Values estimated by a neural network for known or invented materials (not calculations)

ML-r2SCAN meta-GGA run on amorphous Zr₀.₃₈Si₀.₃₂Ba₀.₃O₁.₇ (remark: a learned potential made the glass) finished: DC dielectric constant = 13.3
ML-r2SCAN meta-GGA run on NiAl (P-3m1), (0001) surface finished: H₂O adsorption energy (r2SCAN) = -0.66 eV
ML-r2SCAN+rVV10 run on Pt₃PdCa₄O₁₂ (C2/c, #15) finished: formation energy from the elements = -1.76 eV/atom
ML-HSE06 hybrid DFT run on ZrAl₂Sr₃O₈ (P3̄m1, #164), (112̄2)-oriented surface, from the bulk band edges finished: ionization energy = 5.63 eV
an ML model of a dielectric-dependent hybrid + spin-orbit coupling run on interface of β-Ga₂O₃ with β-(AlₓIn₁₋ₓ)₂O₃ (x = 0.75), strained to β-Al₀.₂₅In₀.₂₅Ga₁.₅O₃ (010) (remark: this method failed a lab check) finished: electron barrier from β-Ga₂O₃ into β-Al₁.₅In₀.₅O₃ = 0.84 eV
ML-HSE06 hybrid DFT run on Mo₄La₃O₁₆F (P1̄, #2), Zr incorporated on the La sublattice (Zr_La) (remark: further charges may be stable) finished: (+/0) donor level above the valence band = 4.08 eV
ML-r2SCAN+rVV10 with HSE06 band edges run on NaTaO₃(001) covered by Ni(111) finished: n-type Schottky barrier = 0.38 eV
ML-r2SCAN meta-GGA run on Al₂O₃–Ir₃Ag interface (remark: a learned potential made the glass) finished: work per unit area to separate the interface without relaxation = 1.02 J m⁻²